Estimates from a network trained on simulations for known or invented materials (not first-principles results).

ZrSe (P-6m2) / ML-r²SCAN / density of states at the Fermi level 0.072 per eV per atom